monolayer ZrSe2 on Rh(110); ML-r2SCAN+rVV10 with HSE06 band edges (remark: this method failed a lab check); Schottky barrier to the conduction band 0.43 eV
MoS2 monolayer on a ZrSiS electrode; ML-r2SCAN+rVV10 with HSE06 band edges (remark: this method failed a lab check); Schottky barrier to the conduction band 0.74 eV
monolayer phosphorene on Pt3Sn(111); ML-r2SCAN+rVV10 with HSE06 band edges (remark: this method failed a lab check); Schottky barrier to the conduction band 0.44 eV
HfS2 monolayer on a Cr(100) electrode; ML-r2SCAN+rVV10 with HSE06 band edges (remark: this method failed a lab check); Schottky barrier to the conduction band 0.59 eV
monolayer HfSe2 on Pt(100); ML-r2SCAN+rVV10 with HSE06 band edges (remark: this method failed a lab check); Schottky barrier to the conduction band 0.49 eV
ZrS2 monolayer on a PtTe electrode; ML-r2SCAN+rVV10 with HSE06 band edges (remark: this method failed a lab check); Schottky barrier to the conduction band 0.29 eV
GaSe monolayer on a CuZn(110) electrode; ML-r2SCAN+rVV10 with HSE06 band edges (remark: this method failed a lab check); Schottky barrier to the conduction band 0.97 eV
ZrNCl monolayer on a Zn(0001) electrode; ML-r2SCAN+rVV10 with HSE06 band edges (remark: this method failed a lab check); Schottky barrier to the conduction band 0.20 eV
monolayer α-In2Se3 (tetrahedral In down) on Ru(0001); ML-r2SCAN+rVV10 with HSE06 band edges (remark: this method failed a lab check); Schottky barrier to the conduction band 0.15 eV
α-In2Se3 monolayer (tetrahedral In down) on a TiC(100) electrode; ML-r2SCAN+rVV10 with HSE06 band edges (remark: this method failed a lab check); Schottky barrier to the conduction band 0.55 eV
monolayer WSSe (Se side down) on Ni(100); ML-r2SCAN+rVV10 with HSE06 band edges (remark: this method failed a lab check); Schottky barrier to the conduction band 0.98 eV
SnS monolayer on a TiTe2 electrode; ML-r2SCAN+rVV10 with HSE06 band edges (remark: this method failed a lab check); Schottky barrier to the conduction band 1.72 eV
monolayer ZrSe2 on Re(10-10); ML-r2SCAN+rVV10 with HSE06 band edges (remark: this method failed a lab check); Schottky barrier to the conduction band 0.43 eV
InSe monolayer on a Cd(0001) electrode; ML-r2SCAN+rVV10 with HSE06 band edges (remark: this method failed a lab check); Schottky barrier to the conduction band 0.05 eV
monolayer BiOCl on VTe2; ML-r2SCAN+rVV10 with HSE06 band edges (remark: this method failed a lab check); Schottky barrier to the conduction band 0.18 eV
PdSe2 monolayer on a Zr(0001) electrode; ML-r2SCAN+rVV10 with HSE06 band edges (remark: this method failed a lab check); Schottky barrier to the conduction band 1.20 eV
MoSi2N4 monolayer on a Cu(111) electrode; ML-r2SCAN+rVV10 with HSE06 band edges (remark: this method failed a lab check); Schottky barrier to the conduction band 0.60 eV
PtSe2 monolayer on a Ti(0001) electrode; ML-r2SCAN+rVV10 with HSE06 band edges (remark: this method failed a lab check); Schottky barrier to the conduction band 1.52 eV
BiOI monolayer on a Td-WTe2 electrode; ML-r2SCAN+rVV10 with HSE06 band edges (remark: this method failed a lab check); Schottky barrier to the conduction band -0.10 eV
α-In2Se3 monolayer (tetrahedral In down) on a ZrTe2 electrode; ML-r2SCAN+rVV10 with HSE06 band edges (remark: this method failed a lab check); Schottky barrier to the conduction band 1.02 eV
SnSe2 monolayer on an Al(110) electrode; ML-r2SCAN+rVV10 with HSE06 band edges (remark: this method failed a lab check); Schottky barrier to the conduction band 0.43 eV
ZrS2 monolayer on a HfN(100) electrode; ML-r2SCAN+rVV10 with HSE06 band edges (remark: this method failed a lab check); Schottky barrier to the conduction band 0.32 eV
MoS2 monolayer on a TiN(100) electrode; ML-r2SCAN+rVV10 with HSE06 band edges (remark: this method failed a lab check); Schottky barrier to the conduction band 0.13 eV
SnS2 monolayer on an As(0001) electrode; ML-r2SCAN+rVV10 with HSE06 band edges (remark: this method failed a lab check); Schottky barrier to the conduction band 0.20 eV